ML estimates

We ran ML-r²SCAN on Na2CaCl4 (space group Pbam) and found that its Fröhlich electron-phonon coupling parameter for holes is 8.6.
When KYGeO4 (space group Pnma) is calculated with ML-r²SCAN, the Fröhlich electron-phonon coupling parameter for holes is 6.5.